Estimates for ideal, clean interfaces

orthorhombic SrIn2O4(100) deposited on rhombohedral RbLuO2(0001) | ML-predicted r²SCAN+rVV10 | ideal work of separation 1.19 J/m²